A fitted model's guesses for known or invented materials.

## nickel subsulfide (01-12)/Ba$_{2}$ZnBi$_{2}$(010) Schottky contact
ML-r2SCAN+rVV10 with HSE06 band edges results
remark: this method failed a lab check
electron barrier: 0.31 eV

## Fr$_{2}$RbScF$_{6}$ in Fm-3m
ML-r2SCAN+rVV10 results
mean electron effective mass: 0.44 electron masses

## Cs$_{4}$Cu$_{2}$HgO$_{4}$ in C2/m
ML-r2SCAN+U results
shear modulus: 7.1 GPa

## Tm$_{3}$Ni$_{3}$Ge$_{13}$Rh$_{11}$ in P1
ML-r²SCAN results
plasma frequency: 2.19 eV

## SrPdTeO$_{6}$ in P-31c, neutral missing Te atom (V$_{Te}$), Te-rich
ML-r²SCAN results
formation energy: 9.02 eV

## ScVN$_{4}$ in I4/mcm
ML-r²SCAN results
plasma frequency: 2.02 eV

## bilayer RhTeI
ML-r2SCAN+rVV10 results
remark: this method failed a lab check
work of separation: 0.300 J/m²

## Y$_{8}$MgSc$_{7}$Ni$_{16}$ in Fmmm, (102) slab
ML-r²SCAN results
surface energy: 1.36 J/m²

## K$_{2}$Y$_{2}$SnO$_{6}$ in C2/m
ML-r2SCAN+rVV10 results
estimated band gap: 4.00 eV

## c-BN(001)–Er$_{3}$Si$_{5}$ interface
ML-r2SCAN with HSE06 band edges results
remark: this method failed a lab check; 4f levels left out
electron barrier: 3.35 eV

## Mg$_{2}$TiO$_{3}$(OH)$_{2}$ in P31m, (10-10) slab
ML-r2SCAN+rVV10 results
ionization potential: 6.06 eV

## Li$_{11}$Pr$_{3}$Zr$_{2}$Ni$_{3}$S$_{17}$ in Cmcm
ML-r²SCAN results
hole mass: 2.04 m_e

## Al$_{2}$CS in I-42d, Mg substituting for Al (Mg$_{Al}$)
an ML model of the study of a defect (r2SCAN, against HSE06's band edges, with one trapped carrier's self-interaction removed) results
remark: further charges may be stable
defect's formation energy in mid-gap, under the growth that favours it: 2.57 eV

## amorphous Si76Sc20Al4 oxynitride with 27% N
ML-r²SCAN results
remark: a learned potential made the glass
formation energy: -2.49 eV/atom

## junction between bismuth scandate and lead metastannate on Sr$_{0.5}$Pb$_{0.5}$Hf$_{0.5}$Ti$_{0.5}$O$_{3}$(001)
an ML model of a dielectric-dependent hybrid + spin-orbit coupling results
remark: this method failed a lab check
hole barrier from the first layer into the second: 0.22 eV

## barium stannate (100) grown on hexagonal molybdenum ditelluride (0001)
ML-r2SCAN+rVV10 results
remark: this method failed a lab check
work of separation: 0.55 J/m²